Predictions of a model fitted to DFT (not simulated directly):

With ML-r2SCAN, we obtain for Li4Al3Ge3O12I (P-43n) a hole mass of 30.4 m_0.

With ML-r2SCAN, we obtain for Hf$_{2}$CuPdP$_{2}$ (Pm) an E$_{f}$ of -0.94 eV/atom.

Calculations on Ga$_{3}$SiCN$_{3}$ (Pm) with ML-HSE06 yield a predicted band gap of 3.82 eV.

Calculations on La7LuInAl7O24 (P1) with ML-r2SCAN yield a conduction-band effective mass of 0.87 m_0.

Calculations on Ca$_{6}$Hf$_{3}$Ga$_{4}$Sb$_{6}$Rh$_{24}$ (P-4m2) with ML-r2SCAN yield a predicted band gap of 0.00 eV.

Calculations on Sr$_{3}$(BO$_{3}$)(PO$_{4}$) (P6$_{3}$mc) with ML-r2SCAN yield an electronic part of the relative permittivity (ε$_{el}$) of 2.81.

With ML-BEEF-vdW, on RPBE's structures, we obtain for the (001) surface plane of YNiRhGa$_{2}$ (P4/nmm) a BEEF-vdW oxygen adsorption energy E$_{ads}$ of -1.48 eV.

With ML-r²SCAN+rVV10, we obtain for paired Lu-on-Y and Y-on-Lu antisites in Na$_{3}$Lu$_{2}$YTe$_{6}$ (C2/m) (charge: 0) a formation energy of a pair of neighbouring anti-site defects of -0.03 eV.